| Compound | Space group | Case | Method | Median v$_g$ (heat carriers) [km/s] |
|---|---|---|---|---|
| ErYO3 | R-3 | at 300 K | ML-r2SCAN | 2.95 |
| Zn$_2$BeK$_6$Si$_3$Se$_{12}$ | Cc | 300 K | ML-r2SCAN | 1.54 |
| NaWO$_5$Co | P2$_1$/c | 300 K | ML-r2SCAN | 2.55 |
| TaLi$_3$Se$_4$ | P$\bar{4}$3m | 300 K | ML-r2SCAN+rVV10 | 1.42 |
| NdGaO3 | Pnma | at 300 K | ML-r2SCAN | 3.14 |
| La2Te3O12 | C2/c | at 300 K | ML-r2SCAN | 2.55 |
| BeCa$_2$Ge$_2$O$_7$ | P$\bar{4}$2$_1$m | 300 K | ML-r2SCAN | 3.07 |
| AlCaH$_5$ | C2/c | 300 K | ML-r2SCAN | 3.99 |
| La$_2$O$_4$ | Immm | 300 K | ML-r2SCAN | 2.87 |
| Hf(C$_2$O$_4$)(OH)$_2$ | C2/c | 300 K | ML-r2SCAN | 2.78 |
| Th$_2$PbFr$_2$Te$_6$ | C2/m | 300 K | ML-r2SCAN+rVV10 | 1.166 |
| CrSbS | Pnma | 300 K | ML-r2SCAN | 2.48 |
| MoNbSr$_2$O$_6$ | P2$_1$/c | 300 K | ML-r2SCAN | 3.18 |
| BiSrBa$_3$O$_6$ | R$\bar{3}$ | 300 K | ML-r2SCAN | 2.12 |
| CaTa2NiO8 | C2/m | at 300 K | ML-r2SCAN+U | 2.86 |
| CaNiV$_2$O$_8$ | C2/m | 300 K | ML-r2SCAN+U | 3.14 |
| CrYLa$_3$S$_7$ | P1 | 300 K | ML-r2SCAN | 2.40 |
| CsCaPO4 | Pnma | at 300 K | ML-r2SCAN+rVV10 | 2.20 |
| Sn$_2$MnBa$_3$Sb$_3$F$_3$ | P$\bar{1}$ | 300 K | ML-r2SCAN | 1.67 |
| Sr2AgBiS4 | P2/m | at 300 K | ML-r2SCAN+rVV10 | 1.89 |
| BaAlBO$_3$F$_2$ | P6$_3$/m | 300 K | ML-r2SCAN | 2.66 |
| YLaO$_3$ | Pnma | 300 K | ML-r2SCAN | 2.89 |
| CuKAgF6 | Cm | at 300 K | ML-r2SCAN | 2.09 |
| BeAgLiSiS$_4$ | I$\bar{4}$ | 300 K | ML-r2SCAN | 2.38 |
| MoPdSr$_2$O$_6$ | P2$_1$/c | 300 K | ML-r2SCAN | 2.78 |
| Hf7Zr16MnO48 | Pbcn | at 300 K | ML-r2SCAN+U | 3.15 |
| NiCdZn$_4$Te$_2$O$_{12}$ | P3 | 300 K | ML-r2SCAN | 2.89 |
| Cs3AgSi4 | Pmmn | at 300 K | ML-r2SCAN | 1.42 |
| PbSnFeVK | P$\bar{1}$ | 300 K | ML-r2SCAN | 1.53 |
| ScBiSe$_3$ | R3c | 300 K | ML-r2SCAN | 1.64 |
| SnCrSbO$_6$ | P4$_2$nm | 300 K | ML-r2SCAN+U | 3.96 |
| AuAgTeSe$_3$ | P2$_1$/m | 300 K | ML-r2SCAN | 1.45 |